# Output of a DFT surrogate for possibly hypothetical materials (not calculations)

| crystal | space group | theory | H adsorption energy (HSE06) [eV] |
|---|---|---|---|
| Pt3Rh10Si30(0001) surface | R-3m, #166 | an ML model of the study of adsorption in HSE06 (starting from r2SCAN's structures) | -0.38 |